compound  symmetry  system  functional  remark  result
Sr3V2O7  Cm  -  ML-r2SCAN+U  -  hole mass 3 m_e
silicon boron magnesium indium oxide glass (Si0.35B0.28Mg0.27In0.1O1.54)  -  -  ML-r2SCAN+rVV10  a learned potential made the glass  density 3.0 g/cm³
monoclinic Cs4Ru3O2F12  P2_1/c  -  ML-r²SCAN  -  hole mass 33 m_e
Pd3Ni on amorphous SiO2  -  -  ML-r²SCAN  a learned potential made the glass  unrelaxed work of separation 0.5 J/m²
tetragonal Mg30ZnNiO32  P4/mmm  -  ML-r2SCAN+U  -  mean electron mass 21 electron masses
hexagonal CaMgNbAl5Rh  P-62m  -  ML-r²SCAN  -  shear modulus 54 GPa
monolayer Sb2Te3/Ag(100) interface  -  -  ML-r2SCAN+rVV10  -  unrelaxed work of separation 0.9 J/m²
CsLiTiS3  Cmcm  Sr on Ti's site  ML-HSE06  further charges may be stable  transition level above valence band (+1/0) 0.5 eV
junction between PbTiO3 and KTa0.25Sb0.75O3 grown on KTa0.75Nb0.25O3(001)  -  -  an ML model of a dielectric-dependent hybrid with spin–orbit coupling  this method failed a lab check  hole barrier from the first layer into the second 1.6 eV
triclinic C7H13NO8  P1  -  ML-r²SCAN  -  shear modulus 10 GPa
junction between InAlAs (In fraction 0.75) and AlAsSb (Sb fraction 0.5) grown on GaSb(001)  -  -  ML-HSE06 with spin–orbit coupling  this method failed a lab check  hole barrier from the first layer into the second -0.1 eV
CuInS2(101) with a BaSe(100) overlayer  -  -  ML-r2SCAN+rVV10 with HSE06 band edges  -  valence offset (film less substrate) -0.3 eV
triclinic As2S3 (arsenious sulfide)  P-1  -  ML-r2SCAN and r2SCAN+rVV10  -  electronic permittivity 6.1
LaZn contact to Ge(100)  -  -  ML-r2SCAN with HSE06 band edges  this method failed a lab check  electron barrier 0.3 eV
tetragonal Cs3Na2F6(001)  I4/mmm  -  an ML model of the study of adsorption in HSE06 (starting from r2SCAN+rVV10's structures)  -  adsorption energy of CO by HSE06 -0.7 eV
hafnium aluminum germanium oxide glass (Hf0.4Al0.38Ge0.22O1.81)  -  -  ML-r2SCAN with HSE06's shift  a learned potential made the glass; this method failed a lab check  estimated Tauc gap 5.4 eV
La2IrAgIn  P21/m  -  ML-r²SCAN  -  plasma frequency 2.8 eV
ITZO glass (Zn:Sn:In = 81:11:8)  -  -  ML-r2SCAN+rVV10  a learned potential made the glass  formation energy -1.6 eV/atom
junction between InGaAs (In fraction 0.6875) and In0.375Ga0.625As0.625P0.375 grown on InP(110)  -  -  ML-HSE06 with spin–orbit coupling  this method failed a lab check  electron barrier from the first layer into the second 0.1 eV
Na(110) grown on ThOTe(001)  -  -  ML-r2SCAN+rVV10  this method failed a lab check  work of separation 0.6 J/m²
monoclinic Cu5Li  C2/m  -  ML-r²SCAN  -  shear modulus 47 GPa
tetragonal Al3Fe3CoPt  P4/mmm  -  ML-r2SCAN, from the Fermi surface  -  mean plasma frequency 4.4 eV
tetragonal MgZnTe2  P-4m2  neutral vacant Zn site, Zn-rich conditions  ML-r2SCAN+rVV10  -  defect formation energy 3.1 eV
Rh2P contact to 4H-SiC(000-1)  -  -  ML-r²SCAN  -  interface energy 1.5 J/m²